Estimated by a model fitted to DFT

ML-estimated r²SCAN+rVV10 gives a SrPd5(11-21) [P6/mmm]/ZrO2(110) [Pca2_1] junction (remark: this method failed a lab check: work of separation) a work of separation of 1.58 J/m².